Machine-learning estimates, not calculations

{"compound": "CaF2", "system": "+4 state of interstitial Zr, fluorite-type", "method": "ML-r2SCAN", "migration enthalpy [eV]": 2.92}
{"compound": "wurtzite AlN", "system": "Pd in interstitial configuration [+1]", "method": "ML-HSE06", "activation energy for migration [eV]": 0.94}
{"compound": "HfZrO4", "space_group": "Pc", "system": "Li_Hf substitutional defect in the first coordination shell of a vacancy on the Zr sublattice, an ordered alloy", "method": "estimated HSE06", "remark": "shallow levels aren't counted", "E(-2/-3) − E_VBM [eV]": 1.92}
{"compound": "cubic Y2O3", "system": "Sr replacing an Y atom beside Be at an Y site", "method": "ML-predicted HSE06", "binding energy (positive if they attract) (Be_Y(-1) + Sr_Y(-1) → Be_Y–Sr_Y(-2)) [eV]": 0.07}
{"compound": "rock-salt MgO", "system": "complex of a zinc atom occupying a magnesium site and a nitrogen atom at an interstitial site", "method": "estimated HSE06", "binding energy at E_F = the conduction band's bottom [eV]": 0.17}
{"compound": "wurtzite GaN", "system": "Cu_Ga substitutional defect adjacent to one Si atom in place of a host N atom", "method": "ML-HSE06", "complex binding energy for total charge +3 [eV]": 4.6}
{"compound": "sphalerite (ZnS)", "system": "substitutional antimony on the zinc sublattice beside a Fe_Zn substitution", "method": "surrogate HSE06", "neutral-state association energy [eV]": 0.23}
{"compound": "rhombohedral perovskite LaAlO3", "system": "La_O-Nb_La complex", "method": "ML-estimated HSE06", "binding energy (positive if they attract) (La_O(+3) + Nb_La(+2) → La_O–Nb_La(+5)) [eV]": 0.35}
{"compound": "rutile TiO2", "space_group": "P42/mnm", "system": "substitutional N on the O site directly beside F on the O sublattice", "method": "surrogate HSE06", "binding energy of the 0 complex [eV]": 0.05}
{"compound": "zinc-blende CdTe", "space_group": "F-43m", "system": "Ag substituting for Cd next to substitutional Ag on the Cd sublattice", "method": "estimated HSE06", "pair binding energy at total charge 0 [eV]": 0.17}
{"compound": "c-elemental silicon", "system": "interstitial vanadium paired with substitutional Ga", "method": "ML-HSE06", "association energy for (Ga_Si–vanadium_i)^{+} from Ga_Si^{-} + vanadium_i^{2+} (energy cost of separating the pair) [eV]": 1.1}
{"compound": "TiC", "system": "vacancy-assisted Cu on C sites (with V_C), rock-salt", "method": "ML-estimated r2SCAN", "hopping barrier for long-range diffusion [eV]": 4.31}